Properties predicted by machine learning for real and hypothetical materials (not calculations)

the ZnxCd1−xTe (x = 0.0625)/ZnxMg1−xTe (x = 0.1875) heterojunction, strained to ZnTe (001) was studied in ML-HSE06 + SOC (remark: this method failed a lab check), where its valence band lineup (Zn0.0625Cd0.9375Te measured from Zn0.1875Mg0.8125Te) equals 0.66 eV. Al0.0625Ga0.9375As/In0.5Al0.5P on GaAs(001) was studied in ML-HSE06 + SOC (remark: this method failed a lab check), where its valence band lineup (Al0.0625Ga0.9375As measured from In0.5Al0.5P) equals 0.73 eV. Within ML-HSE06 + SOC, the Hg0.25Cd0.6875Mg0.0625Te/CdxMg1−xTe (x = 0.75) heterojunction, strained to InSb (001) (remark: this method failed a lab check) is found to have a valence band lineup (Hg0.25Cd0.6875Mg0.0625Te measured from Cd0.75Mg0.25Te) of 0.24 eV. Within ML-HSE06 + SOC, the CdTe/Cd0.8125Mg0.1875Se0.25Te0.75 heterojunction, strained to InP0.875Sb0.125 (001) (remark: this method failed a lab check) is found to have a valence band lineup (CdTe measured from Cd0.8125Mg0.1875Se0.25Te0.75) of 0.31 eV. the MgSe/AlP heterojunction, strained to ZnTe (001) was studied in ML-HSE06 + SOC (remark: this method failed a lab check), where its valence band lineup (MgSe measured from AlP) equals -1.28 eV. the InxAl1−xSb (x = 0.375)/Al0.1875Ga0.8125P0.0625Sb0.9375 heterojunction, strained to GaSb (001) was studied in ML-HSE06 + SOC (remark: this method failed a lab check), where its valence band lineup (In0.375Al0.625Sb measured from Al0.1875Ga0.8125P0.0625Sb0.9375) equals -0.04 eV. Within ML-HSE06 + SOC, the Ge/InxGa1−xAs (x = 0.125) heterojunction, strained to Sn (001) (remark: this method failed a lab check) is found to have a valence band lineup (Ge measured from In0.125Ga0.875As) of 0.47 eV. Within ML-HSE06 + SOC, the AlxGa1−xN (x = 0.875)/In0.125Al0.625Ga0.25N heterojunction, strained to Al0.3125Ga0.6875N (0001) (remark: this method failed a lab check) is found to have a valence band lineup (Al0.875Ga0.125N measured from In0.125Al0.625Ga0.25N) of -0.29 eV.